These calculated values have been blurred a little, so none is exact

| crystal | space group | case | theory | remark | result |
|---|---|---|---|---|---|
| wurtzite GaN | P6$_3$mc | aluminum-for-gallium substitution next to a carbon-for-nitrogen substitution | approximate HSE06 hybrid DFT | - | binding energy (positive if they attract) (Al_Ga(0) + C_N(0) → Al_Ga–C_N(0)) 0.09 eV |
| fcc Ni | Fm$\bar{3}$m | vacancy-mediated vanadium diffusion on the nickel sublattice | approximate r2SCAN meta-GGA | - | migration barrier (in all three dimensions) 1.42 eV |
| HfZrO$_4$ | Pc | aluminum-for-zirconium substitution next to a carbon-for-oxygen substitution, long-range-ordered alloy | approximate HSE06 hybrid DFT | the host may rearrange around C_O(+4) | binding energy (positive if they attract) (Al_Zr(-1) + C_O(+4) → Al_Zr–C_O(+3)) 2.68 eV |
| tungstenite (WS$_2$) | P6$_3$/mmc | carbon-for-sulfur substitution next to an oxygen-for-sulfur substitution | approximate HSE06 hybrid DFT | C_S–O_S(0) has its parts in two layers | binding energy (positive if they attract) (Fermi level at the valence band's top) -0.29 eV |
| InP | F-43m | Ar migration by the interstitial mechanism, zinc-blende, charge 0 | approximate HSE06 hybrid DFT | - | migration barrier (in all three dimensions) 0.66 eV |
| zinc-blende GaAs | - | carbon-for-arsenic substitution next to antisite gallium on the arsenic sublattice | approximate HSE06 hybrid DFT | - | transition level above valence band (-2/-3) 0.68 eV |
| monoclinic HfO2 | P21/c | interstitial F next to interstitial H | approximate HSE06 hybrid DFT | F_i–H_i can rearrange into a lower defect; F_i can rearrange into a lower defect | binding energy (positive if they attract) (F_i(-1) + H_i(+1) → F_i–H_i(0)) 0.89 eV |
| w-AlN | - | boron-for-aluminum substitution next to a beryllium-for-aluminum substitution | approximate HSE06 hybrid DFT | - | binding energy (positive if they attract) (B_Al(0) + Be_Al(-1) → B_Al–Be_Al(-1)) 0.29 eV |